The numbers that follow are not calculations or measurements: all are machine-learned estimates of what the specified method would give. Some random noise has been added.

Turning to CuAu(101) bonded to YOF(0001) with an amount of Mn equivalent to 0.56 ML in between (remark: not checked against measurements), the estimated DFT (r2SCAN) relaxed work of separation amounts to about 0.4 J/m^2.
System: the Zr(0001)/Hf-ended HfB2(0001) junction incorporating 13.5 H atoms per square nanometre (remark: not checked against measurements); functional: estimated DFT (r2SCAN); work of separation (relaxed separated slabs minus the joined interface, per unit area, with the impurity on its preferred side): 2.5 J/m^2.
[estimated DFT (r2SCAN)] The work of adhesion (energy per area to part the interface into relaxed surfaces, leaving the impurity where the energy is lower) for an interface holding B at 12.4 atoms per nm² between Pb(001) and Ti-ended Ti2AlC(0001) (remark: not checked against measurements) is 1.6 J/m^2.
Result for In(101) deposited over 5.0 atoms of Cl per square nanometre on C-ended W2C(110) (remark: this method has passed no lab check, and failed one on pairs that react), estimated r2SCAN+rVV10 level, relaxed film-substrate work of separation: about 0.6 J/m^2.
Turning to Mg on Zr's site next to interstitial B in monoclinic ZrO2 (P21/c), the estimated hybrid DFT (HSE06) binding energy of the complex (positive means attraction) for neutral defects amounts to about 6.51 eV.
